ML estimates for possibly hypothetical materials (not simulated directly)

With ML-HSE06 + SOC, we obtain for an In₀.₁₈₇₅Ga₀.₈₁₂₅N/Al₀.₁₂₅Ga₀.₈₇₅N heterostructure, strained to AlN (0001) (remark: this method failed a lab check) a valence band discontinuity ΔEv (positive if higher in In₀.₁₈₇₅Ga₀.₈₁₂₅N) of 0.4 eV. With ML-HSE06 + SOC, we obtain for a Si₀.₇₁₈₇₅Ge₀.₂₈₁₂₅/Al₀.₂₅Ga₀.₇₅As heterostructure, strained to Si (001) (remark: this method failed a lab check) a valence band discontinuity ΔEv (positive if higher in Si₀.₇₁₈₇₅Ge₀.₂₈₁₂₅) of -0.1 eV. With ML-HSE06 + SOC, we obtain for MgS0.875Se0.125/GaAs0.5Sb0.5 on InP(001) (remark: this method failed a lab check) a valence band discontinuity ΔEv (positive if higher in MgS₀.₈₇₅Se₀.₁₂₅) of -2.4 eV. With ML-HSE06 + SOC, we obtain for a Zn₀.₀₆₂₅Cd₀.₉₃₇₅Te/Zn₀.₀₆₂₅Cd₀.₅₆₂₅Mg₀.₃₇₅Te heterostructure, strained to Zn₀.₁₂₅Cd₀.₈₇₅Te (001) (remark: this method failed a lab check) a valence band discontinuity ΔEv (positive if higher in Zn₀.₀₆₂₅Cd₀.₉₃₇₅Te) of 0.3 eV.